Machine-learning estimates, not calculations

{"formula": "P63/mmc Ti(10-10) grown on Fm-3m LaTe(100)", "xc": "ML-r2SCAN+rVV10", "interfacial work of separation [J m⁻²]": 2.07}